Learned estimates of DFT results for materials that may not exist (not first-principles results):

Formula, Space group, Case, Functional, Remark, Transition level above valence band (+1/0) [eV]
CsSi3BP4, C2/m, C on P's site, ML-r2SCAN with HSE06 band edges, further charges may be stable, 0.11
Sr7Hf(BO3)6, No. 148, gadolinium-for-strontium substitution (GdSr), ML-r2SCAN with HSE06 band edges, further charges may be stable; 4f levels left out, 5.19
calcium peroxide (CaO2), No. 15, fluorine-for-oxygen substitution (FO), ML-DD-RSH-CAM, further charges may be stable, 2.43
CdGaAsS, No. 160, gallium on the cadmium site (GaCd), ML-r2SCAN with HSE06 band edges, further charges may be stable, 1.40
Lu2TiO5, No. 62, hydrogen in an interstitial position (H_i), ML-HSE06 hybrid DFT, further charges may be stable, 3.74
MgHgS2, P-4m2, F on S's site, ML-HSE06 hybrid DFT, further charges may be stable, 1.86
Te3SO8, No. 2, fluorine-for-oxygen substitution (FO), ML-r2SCAN+rVV10 with HSE06 band edges, further charges may be stable, 2.76
Rb3Ac2Br9, No. 12, bromine vacancy (VBr), ML-r2SCAN+rVV10 with HSE06 band edges, further charges may be stable, 4.00
Rb2Se2, No. 189, fluorine-for-selenium substitution (FSe), ML-DD-RSH-CAM, further charges may be stable, 1.32
Mg32SiC15, No. 229, silicon vacancy (VSi), ML-r2SCAN with HSE06 band edges, further charges may be stable, 0.99
LiHg2GaS4, No. 121, mercury on the lithium site (HgLi), ML-HSE06 hybrid DFT, further charges may be stable, 1.93
NdPS, No. 62, chlorine-for-sulfur substitution (ClS), ML-HSE06 hybrid DFT, further charges may be stable; 4f levels left out, 0.72
LaMg2NbN4, No. 31, ruthenium-for-magnesium substitution (RuMg), ML-HSE06 hybrid DFT, further charges may be stable, 1.89
Cs8Sn4RhAu7, No. 12, gallium-for-cesium substitution (GaCs), ML-DD-RSH-CAM, further charges may be stable, 0.73
zirconium titanate (ZrTiO4), No. 1, oxygen vacancy (VO), ML-HSE06 hybrid DFT, further charges may be stable, 4.06
YBi2TaO7, No. 74, zirconium-for-yttrium substitution (ZrY), ML-HSE06 hybrid DFT, further charges may be stable, 3.03
Ba2AlGeP, P21/m, P on Ge's site, ML-HSE06 hybrid DFT, further charges may be stable, 0.48
Li6Mo3O8(TeO3)4, C2/c, Te vacancy, ML-r2SCAN with HSE06 band edges, further charges may be stable, 1.43
AgMgAlSe3, Cm, V on Mg's site, ML-HSE06 hybrid DFT, further charges may be stable, 0.48
ScW2N5, No. 148, nitrogen vacancy (VN), ML-HSE06 hybrid DFT, further charges may be stable, 2.25
AGS (AgGaS2), No. 122, silver self-interstitial (Ag_i), ML-HSE06 hybrid DFT, further charges may be stable, 2.26
cadmium metatantalate (CdTa2O6), No. 12, oxygen self-interstitial (O_i), ML-HSE06 hybrid DFT, further charges may be stable, 1.17
CaMg2Bi2, No. 164, tin-for-bismuth substitution (SnBi), ML-r2SCAN+rVV10 with HSE06 band edges, further charges may be stable, 0.01
Te4MoPtO9, No. 18, oxygen self-interstitial (O_i), ML-r2SCAN+rVV10 with HSE06 band edges, further charges may be stable, 0.60
AgNiBiS3, P212121, Pt on Ni's site, ML-r2SCAN with HSE06 band edges, further charges may be stable, 0.61
CuHg2AlSe4, No. 82, lanthanum-for-mercury substitution (LaHg), ML-DD-RSH-CAM, further charges may be stable, 1.26
orthorhombic bismuth metasilicate, No. 36, nitrogen-for-oxygen substitution (NO), ML-DD-RSH-CAM, further charges may be stable, 1.04
LuVO4, I41/a, interstitial H, ML-HSE06 hybrid DFT, further charges may be stable, 2.56
ZrNbWN5, P21, Nb vacancy, ML-HSE06 hybrid DFT, further charges may be stable, 1.49
LiBaSb, P63/mmc, Ba vacancy, ML-HSE06 hybrid DFT, further charges may be stable, 0.01
YMoN3, No. 15, molybdenum self-interstitial (Mo_i), ML-r2SCAN with HSE06 band edges, further charges may be stable, 2.25
K2TeO3, P-3, interstitial H, ML-r2SCAN with HSE06 band edges, further charges may be stable, 3.00